Estimates from a network trained on simulations

With ML-r2SCAN+rVV10 with HSE06 band edges, we obtain for a N dopant on an O site in In2MoO4(TeO3)2 (space group P21/c) (remark: further charges may be stable) a (0/+1) donor level above the valence band of 1.08 eV.
With ML-DD-RSH-CAM, we obtain for an Y dopant on a Hg site in Cu2HgSiTe3S (space group Cm) (remark: further charges may be stable) a (0/+1) donor level above the valence band of 0.90 eV.
With ML-HSE06, we obtain for an In dopant on a C site in GeC (space group F-43m) (remark: further charges may be stable) a (0/+1) donor level above the valence band of 1.25 eV.
Calculations on As on Mg's site in MgAs2O5 (space group P-1) with ML-DD-RSH-CAM (remark: further charges may be stable) yield a (0/+1) donor level above the valence band of 4.28 eV.
With ML-HSE06, we obtain for I on Te's site in IrSbTe (space group P213) (remark: further charges may be stable) a (0/+1) donor level above the valence band of 1.23 eV.
With ML-HSE06, we obtain for a P dopant on a Se site in Rb2Se2 (space group P-62m) (remark: further charges may be stable) a (0/+1) donor level above the valence band of 0.42 eV.
Calculations on C on O's site in Lu2Si2O7 (space group C2/m) with ML-r2SCAN with HSE06 band edges (remark: further charges may be stable) yield a (0/+1) donor level above the valence band of 2.79 eV.
With ML-DD-RSH-CAM, we obtain for a Ge antisite on the Be site in BeGeTe3As2N2 (space group P-4m2) (remark: further charges may be stable) a (0/+1) donor level above the valence band of 0.36 eV.
Calculations on a C dopant on a Bi site in YBiO4 (space group P2/c) with ML-r2SCAN with HSE06 band edges (remark: further charges may be stable) yield a (0/+1) donor level above the valence band of 1.41 eV.
With ML-r2SCAN with HSE06 band edges, we obtain for N on O's site in Sn3GeO8 (space group Immm) (remark: further charges may be stable) a (0/+1) donor level above the valence band of 0.37 eV.
With ML-r2SCAN with HSE06 band edges, we obtain for an O interstitial in C4H6N2O4S (space group P-1) (remark: further charges may be stable) a (0/+1) donor level above the valence band of 0.89 eV.
Calculations on a F dopant on a S site in LiZn3GaS5 (space group P1) with ML-DD-RSH-CAM (remark: further charges may be stable) yield a (0/+1) donor level above the valence band of 3.11 eV.
With ML-r2SCAN with HSE06 band edges, we obtain for a P dopant on a N site in Cs2CN2 (space group I4/mmm) (remark: further charges may be stable) a (0/+1) donor level above the valence band of 0.61 eV.
With ML-r2SCAN with HSE06 band edges, we obtain for Y on Ba's site in Ba3(BO3)P (space group P63/mmc) (remark: further charges may be stable) a (0/+1) donor level above the valence band of 2.19 eV.
With ML-r2SCAN with HSE06 band edges, we obtain for a N dopant on an O site in Ca11Al14O32 (space group C2) (remark: further charges may be stable) a (0/+1) donor level above the valence band of 0.66 eV.
Calculations on the Cu vacancy in Tb3CuSiS7 (space group P63) with ML-HSE06 (remark: further charges may be stable; 4f levels left out) yield a (0/+1) donor level above the valence band of 0.21 eV.